Estimated by a model fitted to DFT

compound, space group, system, method, remark, result
tetragonal SrTiO3, I4/mcm, Cu on Ti's site next to Mg on Ti's site, estimated HSE06, shallow levels aren't counted, E(0/-1) − E_VBM 0.59 eV
rutile SnO2, -, complex of Cl on the O site and Zn at a Sn site, estimated HSE06, shallow levels aren't counted, +1/0 thermodynamic level (from VBM) 0.66 eV
anatase TiO2, -, P on O's site next to interstitial Be, estimated HSE06, shallow levels aren't counted, +8/+7 ionization level above the VBM 1.11 eV
"Hf0.5Zr0.5O2 in hafnia's polar orthorhombic form, with Hf and Zr in alternate (001) planes", -, Hf vacancy in the first coordination shell of an interstitial O atom, ML-predicted HSE06, shallow levels aren't counted, -2/-4 thermodynamic level (from VBM) 2.26 eV
zinc-blende GaAs, -, nearest-neighbor pair of K in place of one Ga atom and Cu at a Ga site, estimated HSE06, shallow levels aren't counted, ε(-3/-4) − E_V 1.32 eV
MgO, Fm-3m, "In on Mg's site next to interstitial vanadium (V, which isn't a vacancy)", ML-estimated HSE, shallow levels aren't counted, (+3/+4) CTL above the VBM 1.84 eV
alpha-quartz SiO2, -, substitutional Cd on the Si sublattice paired with Mg in place of one Si atom, ML-estimated HSE06, shallow levels aren't counted, energy of the -1/-2 transition above the valence band top 3.59 eV
zinc-blende ZnS, -, "nearest-neighbor pair of an extra, interstitial O atom and In substituting for Zn", ML-estimated HSE06, shallow levels aren't counted, ε(+1/-1) − E_V 1.41 eV
wurtzite GaN, -, substitutional B on the Ga sublattice next to Si at a N site, surrogate HSE06, shallow levels aren't counted, "+3/+1 level, VBM-referenced 0.79 eV"
monoclinic hafnia, -, substitutional carbon impurity at the oxygen site next to the vanadium interstitial, ML-HSE06 hybrid DFT, shallow levels aren't counted, trap level Et − Ev (+5/+6) 1.94 eV
monoclinic ZrO2, -, first-neighbour pair formed by the Cd-on-Zr substitution and a single O interstitial, ML-estimated HSE06, shallow levels aren't counted, +1/0 level relative to the VBM 0.81 eV
2H-WS2, P63/mmc, La on W's site next to W on S's site, ML-HSE06, shallow levels aren't counted, (-1/-2) level measured from the valence band maximum 0.88 eV
fluorite CaF2, -, Lu on Ca's site next to W on Ca's site, estimated HSE06, shallow levels aren't counted, +2/+1 thermodynamic level (from VBM) 6.27 eV
rutile GeO2, -, V_Ge defect next to interstitial Na, surrogate HSE06, shallow levels aren't counted, energy of the +1/0 transition above the valence band top 1.07 eV
β-Si3N4, -, P on Si's site next to Te on N's site, ML-estimated HSE06, shallow levels aren't counted, location of ε(-2/-4) above the valence band edge 5.6 eV
4H-SiC, -, nearest-neighbour configuration of the C vacancy and a single Bi atom replacing C, estimated HSE06, shallow levels aren't counted, transition level above valence band (-1/-2) 3.13 eV
CuAu-I ordered InGaAs2, -, "first-neighbour pair formed by a single Mn interstitial and Al on the In sublattice, an ordered alloy", surrogate HSE06, shallow levels aren't counted, (+2/+1) level measured from the valence band maximum 0.25 eV
Si2N2O, Cmc21, "nearest-neighbor pair of an extra, interstitial Li atom and Mg on the Si site", estimated HSE06, shallow levels aren't counted, location of ε(+1/0) above the valence band edge 0.59 eV
diamond cubic Si, Fd-3m, Zn occupying one Si site paired with Cr on the Si sublattice at nearest-neighbour distance, ML-HSE06, shallow levels aren't counted, transition level above valence band (0/-1) 1.01 eV
"hafnon, HfSiO4", -, tin replacing a hafnium atom beside silicon at a hafnium site, ML-predicted HSE06, shallow levels aren't counted, transition level above valence band (+2/+1) 0.32 eV
wurtzite AlN, P63mc, W substituting for Al beside Sr at an Al site, estimated HSE06, shallow levels aren't counted, energy of the +2/+1 transition above the valence band top 2.15 eV
InGaZnO4, P2/m, "interstitial F beside a Cd_In substitution, an ordered alloy", estimated HSE06, shallow levels aren't counted, thermodynamic +1/0 level above the valence band 0.39 eV
theta-Al2O3, -, Cd_Al substitutional defect directly beside the Fe_i defect, estimated HSE06, shallow levels aren't counted, transition level above valence band (+3/+2) 0.07 eV